Estimates, from a fitted model

For each compound: ML-estimated volume per atom [Å³]; ML-estimated volume modulus [gigapascals]
Ce₃Pb₂SiF₃ is 22.5 64
NiSnBr6 is 29.4 16
Rb₂Zr₀.₉Te₀.₁F₆ is 17.18 23
K3BaAu2CF14 is 16.46 25
silver hexafluorophosphate (AgPF₆) is 13.82 21
Ca4TmB4 is 20.9 55
Li₆YbAl₃O₉ (lithium ytterbium aluminum oxide) is 10.03 100
CuBa₃Sb₂Se₉ is 29.0 35